Estimates, from a fitted model

Columns: ML-estimated thermal conductivity [W/(m K)]; ML-estimated Young's modulus [GPa]; ML-estimated atomic volume [Å³]
C3LaLiNi3O11 = 2.94, 139, 10.16
TaTl3Se4 = 0.339, 19.6, 30.4
Ag0.8Li1.2Se = 1.14, 51, 19.13
BiBr6Li2Na = 0.404, 21.5, 28.4
AuO4Sb = 8.6, 103, 13.36
LiY0.7Lu0.3F4 = 4.32, 93, 11.83
Eu0.4Ca0.6ZrRh3 [Pbcm] = 12.1, 132, 17.42
Er2Se4Zn = 2.02, 66, 26.1
Hf3Pd3Sn4 = 5.4, 142, 19.77
Rb9SbSe6 = 0.53, 18.1, 38.4
SiTe1.9S0.1 = 1.81, 23.2, 32.5
Ga4In3Na3Sb8 = 1.46, 36.9, 29.1
In2NiO4 = 7.1, 159, 12.01
Cd0.9Zn0.1SnAs2 = 4.45, 65, 27.6
Rb2SnBr1.54Cl4.46 [Fm-3m] = 0.72, 16.5, 30.2
CrGeSe3 = 2.78, 54, 22.2
BiCuMg = 25.9, 78, 21.3
Li5SbSe4 = 1.22, 41.6, 20.7
LiAg9Te5 = 0.229, 34.2, 23.3
As2Sn [Pnma] = 7.1, 65, 23.4
BaZn3Ge3Mo3O16 = 2.54, 123, 12.65
Ca2O16Zr7 = 2.57, 228, 12.33
LiY0.3Lu0.7F4 = 3.88, 92, 11.70
Cl2O5Sc2Sr3 = 2.76, 116, 16.59